crystal & symmetry & functional & predicted band gap [eV] \\
\hline
Ba₂Pt₆GaSb & C2/m & ML-DFT-r2SCAN & 0.00 \\